Surrogate-model predictions

Crystal & Theory & Remark & Result \\
\hline
V(100)/Nb$_{21}$S$_8$(110) interface & ML-r²SCAN+rVV10 & - & ideal work of separation (W$_{sep}$) 4.45 J/m2 \\
P213 PdGa(100) on R-3m NaInS2(10-14) & ML-r²SCAN+rVV10 & this method failed a lab check: work of separation & ideal work of separation (W$_{sep}$) 0.72 J/m2 \\
Mo$_5$Ge$_3$(101)/ZrCoBi(110) interface & ML-r²SCAN+rVV10 & this method failed a lab check: work of separation & ideal work of separation (W$_{sep}$) 2.54 J/m2 \\
Na(110)/rock salt-structured BaO(110) & ML-r²SCAN+rVV10 & this method failed a lab check: a work of adhesion's change between two substrates & separation work 0.61 J/m2 \\
TaP(001)/Zr$_2$InN(0001) interface & ML-r²SCAN+rVV10 & - & ideal work of separation (W$_{sep}$) 4.45 J/m2 \\
GeSe(100)/CuInTe$_2$(001) interface & ML-r²SCAN+rVV10 & - & ideal work of separation (W$_{sep}$) 0.27 J/m2 \\
TbPO$_4$(100)/RbSmO$_2$(0001) interface & ML-r²SCAN+rVV10 & - & ideal work of separation (W$_{sep}$) 0.53 J/m2 \\
FePd(001)/CaZrO$_3$(010) interface & ML-r²SCAN+rVV10 & this method failed a lab check: work of separation & ideal work of separation (W$_{sep}$) 2.25 J/m2 \\
ZrSi(001)/LiGa(111) interface & ML-r²SCAN+rVV10 & - & ideal work of separation (W$_{sep}$) 1.48 J/m2 \\
CuSe$_2$(010)/NbP(103) interface & ML-r²SCAN+rVV10 & - & ideal work of separation (W$_{sep}$) 1.06 J/m2 \\
TaAs(001)/Co$_2$MnSi(111) interface & ML-r²SCAN+rVV10 & - & ideal work of separation (W$_{sep}$) 4.93 J/m2 \\
YZn(110)/HfSi(210) interface & ML-r²SCAN+rVV10 & - & ideal work of separation (W$_{sep}$) 2.51 J/m2 \\
MoSi$_2$(001)/HoTl(111) interface & ML-r²SCAN+rVV10 & - & ideal work of separation (W$_{sep}$) 2.65 J/m2 \\
Sn(110)/KNdTe$_2$(10$\bar{1}$1) interface & ML-r²SCAN+rVV10 & this method failed a lab check: work of separation & ideal work of separation (W$_{sep}$) 0.48 J/m2 \\
tetragonal MoO$_2$(100)/NiSi(001) interface & ML-r²SCAN+rVV10 & - & ideal work of separation (W$_{sep}$) 1.78 J/m2 \\
Ge$_2$Sb$_2$Te$_5$(0001)/hexagonal CdSe(0001)B interface & ML-r²SCAN+rVV10 & - & ideal work of separation (W$_{sep}$) 0.4 J/m2 \\
Pb(001)/Ta-terminated TaN(10$\bar{1}$2) (tungsten carbide type) & ML-r²SCAN+rVV10 & this method has passed no lab check, and failed one on pairs that react & separation work 2.32 J/m2 \\
Pm-3m ScPd3(110) on Pnma GdScO3(001) & ML-r²SCAN+rVV10 & this method failed a lab check: work of separation & ideal work of separation (W$_{sep}$) 2.34 J/m2 \\
P63/m PrBr3(10-10) on P-3c1 Mg4Ta2O9(0001) & ML-r²SCAN+rVV10 & - & ideal work of separation (W$_{sep}$) 0.36 J/m2 \\
P6/mmm YSi2(10-11) on Pnma Bi2S3(100) & ML-r²SCAN+rVV10 & this method failed a lab check: work of separation & ideal work of separation (W$_{sep}$) 0.62 J/m2 \\
HfO$_2$(001) [Pbca]/BaBr$_2$(100) interface & ML-r²SCAN+rVV10 & - & ideal work of separation (W$_{sep}$) 0.83 J/m2 \\
β-Co(111)/ScPd$_3$(111) interface & ML-r²SCAN+rVV10 & - & ideal work of separation (W$_{sep}$) 3.41 J/m2 \\
P63/mmc Zn(0001) on P4/mmm CoPt(001) & ML-r²SCAN+rVV10 & - & ideal work of separation (W$_{sep}$) 3.8 J/m2 \\
Ti$_5$Si$_3$(0001)/Y$_2$C(0001) interface & ML-r²SCAN+rVV10 & - & ideal work of separation (W$_{sep}$) 2.66 J/m2 \\
Ia-3 In2O3(110) on Fd-3m ZnAl2O4(110) & ML-r²SCAN+rVV10 & - & ideal work of separation (W$_{sep}$) 1.8 J/m2 \\
Ir(111)/spinel-structured MgAl$_2$O$_4$(001) & ML-r²SCAN+rVV10 & this method failed a lab check: a work of adhesion's change between two substrates & separation work 0.9 J/m2 \\
Ga(010) on NiGe(210) (MnP structure) & ML-r²SCAN+rVV10 & this method has passed no lab check, and failed one on pairs that react & separation work 1.89 J/m2 \\
Ta(110)/fluorite-structured PbF$_2$(111) & ML-r²SCAN+rVV10 & this method failed a lab check: a work of adhesion's change between two substrates & separation work 1.79 J/m2 \\
YB$_2$(10$\bar{1}$1)/As(0001) interface & ML-r²SCAN+rVV10 & - & ideal work of separation (W$_{sep}$) 1.41 J/m2 \\
Rh(111)/C40-structured VSi$_2$(11$\bar{2}$1) & ML-r²SCAN+rVV10 & this method has passed no lab check, and failed one on pairs that react & separation work 5.14 J/m2 \\
Ni$_3$P(101)/VNi$_3$(112) interface & ML-r²SCAN+rVV10 & - & ideal work of separation (W$_{sep}$) 4.26 J/m2 \\
RhSi(111)/ScNi$_2$(100) interface & ML-r²SCAN+rVV10 & - & ideal work of separation (W$_{sep}$) 4.22 J/m2 \\